These calculated values have been blurred a little, so none is exact

bixbyite indium oxide (Ia-3), substitutional zirconium on the indium site neighboring hydrogen in an interstitial position; approximate HSE; association energy (Fermi level at the conduction band minimum, energy cost of separating the pair) -0.12 eV
InGaZnO4 (P2/m), Si on Ga's site next to interstitial O, an ordered alloy; approximate HSE; association energy ((Si_Ga-O_i)⁻ formed from Si_Ga⁺ + O_i²⁻, energy cost of separating the pair) 1.71 eV
β-silicon nitride, substitutional carbon on the silicon site neighboring substitutional germanium on the silicon site; approximate HSE (remark: the host may rearrange around C_Si–Ge_Si(-4); some electrons of C_Si–Ge_Si(-4) may be the host's own; C_Si–Ge_Si(-4) may not be converged); association energy ((C_Si-Ge_Si)⁴⁻ formed from C_Si²⁻ + Ge_Si²⁻, energy cost of separating the pair) 0.04 eV
gallium oxide (Ga2O3) (C2/m), tin interstitial migration, β-phase, 2+ charge state; approximate HSE; [0 1 0] migration barrier 1.28 eV